Machine-learning estimates for real and hypothetical materials (not calculations)

At the ML-r2SCAN+rVV10 level, tetragonal V₃B₂(201) covered by monoclinic Ni₃Sn₄(100) shows a contact potential difference (CPD) of -0.25 eV.
According to ML-r2SCAN+rVV10, tetragonal MnAl(201) covered by cubic Al(111), lattice match 2 has a contact potential difference (CPD) of -0.15 eV.
At the ML-r2SCAN+rVV10 level, I4/mcm CuAl2(110) on Pm-3m ScPt3(111) shows a contact potential difference (CPD) of -0.46 eV.
At the ML-r2SCAN+rVV10 level, orthorhombic HfSi(001) covered by trigonal Ti₂O(0001) shows a contact potential difference (CPD) of 0.97 eV.
According to ML-r2SCAN+rVV10, Fm-3m Rh2P(100) on Pm-3m NbRh3(100) has a contact potential difference (CPD) of -0.03 eV.
At the ML-r2SCAN+rVV10 level, P4/mbm V3B2(201) on Pm-3m NbO(110), fit 3 shows a contact potential difference (CPD) of 1.98 eV.
At the ML-r2SCAN+rVV10 level, Pm-3n V3Si(100) on Fm-3m Co2MnSi(111) shows a contact potential difference (CPD) of -0.08 eV.
According to ML-r2SCAN+rVV10, rhombohedral PtCoO₂(01-12) covered by tetragonal W₅Si₃(110), lattice match 4 has a contact potential difference (CPD) of -0.40 eV.
At the ML-r2SCAN+rVV10 level, monoclinic NbTe₂(20-1) covered by cubic PrH₂(111) shows a contact potential difference (CPD) of -2.25 eV.
At the ML-r2SCAN+rVV10 level, orthorhombic Ag₃Sn(100) covered by TaN(10-10) (P-6m2) shows a contact potential difference (CPD) of 0.90 eV.
According to ML-r2SCAN+rVV10, hexagonal Ti(0001) covered by cubic Nb(110), lattice match 2 has a contact potential difference (CPD) of 0.04 eV.
At the ML-r2SCAN+rVV10 level, Pm-3m ScPd3(100) on Pm-3n Nb3Pt(100) shows a contact potential difference (CPD) of 0.46 eV.